# Values estimated by a neural network (not simulated directly)

Al2O3–ZrO2–Y2O3–SrO glass (27.3 mol% Al2O3, 36 mol% ZrO2, 16.5 mol% Y2O3, 20.1 mol% SrO) was studied in ML-r2SCAN+rVV10 (remark: a learned potential made the glass), where its tensile modulus equals 112 GPa.
amorphous Zn61W15Mg13Ga11 oxide was studied in ML-r2SCAN+rVV10 (remark: a learned potential made the glass), where its tensile modulus equals 83 GPa.